Compound	Space group	Case	Theory	Average LTC at 300 K excluding isotope scattering, from r2SCAN Boltzmann transport calculations [W/(m K)]
orthorhombic Cd₉Te₇Se₂	Cmc2₁, #36	-	ML-r2SCAN+rVV10	2.52
triclinic K₃Na₂LiAsN₁₇	P1, #1	temperature: 300	ML-r2SCAN meta-GGA	0.61